compound  symmetry  method  result
monoclinic NiMnP2  P21/m  ML-DFT-r2SCAN  plasma frequency 2.9 eV
orthorhombic Rh2NiYSi2  Imma  ML-DFT-r2SCAN  plasma frequency 3.4 eV
Sc2SiP  Cmcm  ML-DFT-r2SCAN  plasma frequency 3.0 eV
orthorhombic Ga4PtSc  Cmcm  ML-DFT-r2SCAN  plasma frequency 4.5 eV
monoclinic Ca3Ge4Al2  C2/m  ML-DFT-r2SCAN  plasma frequency 2.0 eV
orthorhombic Co3Zr3CaB7C2  Cmcm  ML-DFT-r2SCAN  plasma frequency 2.3 eV
orthorhombic Rh14SnSc5Zr7La7  Pmm2  ML-DFT-r2SCAN  plasma frequency 2.4 eV
hexagonal Ag6Cu6GaZn23Al3  P-6  ML-DFT-r2SCAN  plasma frequency 5.3 eV
tetragonal Mg3CuSbF5  P4/nbm  ML-r²SCAN+rVV10  plasma frequency 4.0 eV
hexagonal Pt5Ru3OsAl  P63/mmc  ML-DFT-r2SCAN  plasma frequency 4.1 eV
rhombohedral IrTi12  R-3m  ML-DFT-r2SCAN  plasma frequency 1.9 eV
cubic NpCuAg2O6  Fm-3m  ML-DFT-r2SCAN  plasma frequency 2.1 eV
tetragonal Y4Cu3Ge4IrRh  P4/mmm  ML-DFT-r2SCAN  plasma frequency 3.3 eV
monoclinic In4Ag2Ca3  C2/m  ML-DFT-r2SCAN  plasma frequency 3.7 eV
Y5Pd4Zn  P4/mmm  ML-DFT-r2SCAN  plasma frequency 5.1 eV
cubic Co2MnCr  Pm-3m  ML-DFT-r2SCAN  plasma frequency 4.2 eV
triclinic MnTa3Sc6P3Se8  P1  ML-DFT-r2SCAN  plasma frequency 1.5 eV
tetragonal Cu12Zr  I4/mmm  ML-DFT-r2SCAN  plasma frequency 4.7 eV
trigonal AgNi2Co3Sc5CS13  P-3m1  ML-DFT-r2SCAN  plasma frequency 1.3 eV
monoclinic Ag9Mg3Y  C2/m  ML-DFT-r2SCAN  plasma frequency 5.2 eV
orthorhombic In2La3Ca  Pmma  ML-DFT-r2SCAN  plasma frequency 1.6 eV
orthorhombic Au3Ga3Mg4Eu2La6  Imm2  ML-DFT-r2SCAN  plasma frequency 1.8 eV
orthorhombic Ga4NiBa  Pmma  ML-DFT-r2SCAN  plasma frequency 3.8 eV
hexagonal ordered Nb2Sn0.5Ge0.5C  P-6m2  ML-DFT-r2SCAN  plasma frequency 4.6 eV
trigonal Pd2NiSc7SrS5  P3  ML-DFT-r2SCAN  plasma frequency 2.0 eV
cubic Fe3Mo3C  Fd-3m  ML-DFT-r2SCAN  plasma frequency 2.3 eV
hexagonal IrZr6Sb2  P-62m  ML-DFT-r2SCAN  plasma frequency 3.3 eV
monoclinic In5Ni2Nb4  P2/m  ML-DFT-r2SCAN  plasma frequency 2.5 eV
GdAl2Ge2  P-3m1  ML-DFT-r2SCAN  plasma frequency 4.4 eV
Sc2Ti3Zn2  R3m  ML-DFT-r2SCAN  plasma frequency 1.4 eV
rhombohedral MoV3Cs2F12  R-3m  ML-r²SCAN+U  plasma frequency 0.5 eV
Fe2Co3Zn  P-3m1  ML-r²SCAN, from the Fermi surface  mean plasma frequency 5.8 eV